Estimated by a model fitted to DFT

Crystal & Symmetry & System & Method & Result \\
\hline
β-Ga2O3 & - & interstitial In in charge state +1 & estimated r2SCAN & rate-limiting migration barrier 0.88 eV \\
AlAs & - & +1 state of interstitially diffusing Co, zinc-blende & surrogate r2SCAN & migration barrier 0.61 eV \\
monoclinic HfO2 & - & Au_int in charge state +1 & ML-estimated r2SCAN & migration energy 2.41 eV \\
YOF & R-3m & Nb migration by the interstitial mechanism, rhombohedral, charge +1 & estimated r2SCAN & migration enthalpy 1.62 eV \\